To the reader: each result here is what a machine-learned model estimates the named functional would give, not a calculation or measurement. Some random noise has been added.

The ML-predicted DFT (r2SCAN) data give the work of separation after relaxation for the Tl(0001)-on-polar orthorhombic hafnia-type HfO₂(210) interface carrying H at a dose of 6.1e14 cm^-2 (remark: not checked against measurements) as about 0.2 J m⁻².
The ML-predicted hybrid DFT (HSE06) prediction for the pair binding energy (positive if bound) for neutral pair from neutral constituents of a Bi substitutional on Si adjacent to a Sc substitutional on Si in zircon (ZrSiO4) is 4.9 eV.
For reference, the ML-predicted hybrid DFT (HSE06) association energy for neutral pair from neutral constituents (energy cost of separating the pair) for C on O's site next to interstitial Nb in monoclinic HfO2 (P21/c) is about 6.2 eV.
The ML-predicted DFT (r2SCAN) functional places the segregation energy (minimum dopant energy over interface sites minus its energy within the semiconductor) for the Be-on-Si substitution placed at the Y₂In (relaxed from COD 1539401)-on-Si(111) interface (remark: an idealized interface) at about -2.02 eV.
If ML-predicted hybrid DFT (HSE06) is used for the (As_Ge–Sc_i) defect complex in zinc-blende Si0.5Ge0.5 (ordered arrangement of the alloy atoms), the resulting association energy for neutral defects (> 0 is attractive) is 0.8 eV.
For the K/Si(001) interface with the Nb_i defect (remark: an idealized interface), the best-site segregation energy (interface minus semiconductor interior) expected from ML-predicted DFT (r2SCAN) is about -0.5 eV.
Estimated binding energy (positive if they attract) (between neutral defects) for La on Si's site next to interstitial Zn in diamond cubic Si (Fd-3m) (ML-predicted hybrid DFT (HSE06)): 2.6 eV.
Checked the ML-predicted DFT (r2SCAN) bulk-to-interface transfer energy (dopant energy at the best interface site minus that in the semiconductor) for substitutional Te on the Si site where Cu meets Si(001) (remark: an idealized interface) and got -1.8 eV.
ML-predicted hybrid DFT (HSE06) puts the binding energy (neutral pair from neutral constituents, > 0 is attractive) for the C_i-C_i complex in monoclinic zirconium dioxide at about 1.5 eV.
For a single Sn atom replacing Si at the interface between ScGa₃ (relaxed from COD 1523115) and Si(110) (remark: an idealized interface), the interfacial segregation energy at the ML-predicted DFT (r2SCAN) level of theory is -0.6 eV.
In this work, the interfacial segregation energy (energy at the preferred interface site, taking the semiconductor interior as zero) for TiC on Si(111) with an extra C atom between lattice sites at the interface (remark: an idealized interface) at the ML-predicted DFT (r2SCAN) level is -3.1 eV.
Q: What is the ML-predicted hybrid DFT (HSE06) binding energy (positive if they attract) (between neutral defects) for a pair made of Si-site Sn and the N interstitial in zinc-blende SiGe (F-43m, an ordered alloy)? A: about 0.3 eV.
In ML-predicted hybrid DFT (HSE06), the E_bind for neutral defects (isolated defects minus complex) associated with the Al_i-F_S associate in zincblende zinc monosulfide is 2.52 eV.
With the ML-predicted hybrid DFT (HSE06) functional, the association energy for neutral pair from neutral constituents (energy released on pairing) for the Cl_Ge-B_i associate in α-germanium works out to 3.8 eV.
For Cl on C's site next to Ni on Si's site in 4H-SiC (P63mc), we find the ML-predicted hybrid DFT (HSE06) binding energy (positive if they attract) (between neutral defects) to be about 4.4 eV.
